ML-r²SCAN predicts that Y6PS5 (C2/m) has an estimated band gap of 0.00 eV.
ML-HSE06 with spin–orbit coupling gives Zn0.8125Mg0.1875S0.0625Se0.9375/Si0.1875Ge0.8125 on Si(001) (remark: this method failed a lab check) a valence-band offset (Zn0.8125Mg0.1875S0.0625Se0.9375 minus Si0.1875Ge0.8125) of -1.53 eV.
ML-r²SCAN with HSE06 band edges gives a Ga_C center in LiB13C2 (Imma) (in the growth limit that most favours this defect) (remark: further charges may be stable) a formation energy with the Fermi level at midgap of 3.60 eV.
ML-r²SCAN predicts that K2HgSiSe4 (C2/c) (temperature: 300) has an average lattice thermal conductivity κL at 300 K without isotope scattering (Boltzmann transport equation, r2SCAN) of 0.318 W/(m·K).
ML-r²SCAN+rVV10 gives ZnHgTe2 (I-42d) (at 300 K) a kL (no isotope scattering) of 1.05 W/(m·K).
an ML model of a learned potential gives amorphous 56.6Al2O3·36.1SiO2·7.4Y2O3 a ρ of 3.00 g/cm3.
ML-r²SCAN+rVV10 predicts that a V (110) contact to single-layer h-BN has a rigid work of separation of 1.57 J/m2.
ML-RPBE gives the ZrCo2Ge2 (103) surface (I4/mmm) a RPBE ΔE_ads(*N) of -0.17 eV.
ML-r²SCAN with HSE06 band edges gives S on Sm's site in Sm4Ge3S12 (Pbam) (remark: further charges may be stable; 4f levels left out) a (0/1-) charge transition level above the VBM of 0.93 eV.
ML-GGA-PBEsol gives Zr3Zn2GaSi6Ru9 (Imm2) an estimated band gap of 0.00 eV.
ML-r²SCAN predicts that Ca2Pt3AuAl4 (P-4m2) has a heat of formation of -0.99 eV atom⁻¹.
ML-HSE06 with spin–orbit coupling predicts that the interface of Al0.125In0.875As with AlAs on InP(001) (remark: this method failed a lab check) has a valence-band offset (In0.875Al0.125As minus AlAs) of 0.43 eV.
an ML model of a learned potential gives amorphous Si50Ta22La19Al9 oxide a ρ of 4.31 g/cm3.
ML-RPBE predicts that the Bi4As2S3 (01-12) surface (P3m1) has a RPBE ΔE_ads(*N) of 1.31 eV.
ML-r²SCAN gives a neutral N vacancy in Ti12V16W3C18N7 (P63/mmc) (N-rich) an E_f of 1.88 eV.
ML-r²SCAN and r²SCAN+rVV10 gives MgCdIn4S8 (R3m) an εs of 11.8.